Predictions of a model fitted to DFT for real and hypothetical materials:

chromium americium oxide (CrAmO$_{6}$) (#5)
functional: ML-r2SCAN+rVV10
estimated electronic band gap: 0.8 eV

Zr$_{3}$Ta$_{3}$Si$_{2}$O$_{16}$ (#35)
functional: ML-r2SCAN
estimated electronic band gap: 0.2 eV

potassium gold iodide (K$_{3}$AuI$_{6}$) (#14)
functional: ML-r2SCAN+rVV10
estimated electronic band gap: 0.9 eV

VH$_{27}$N$_{2}$O$_{2}$F$_{35}$ (#5)
functional: ML-r2SCAN+rVV10
estimated electronic band gap: 1.4 eV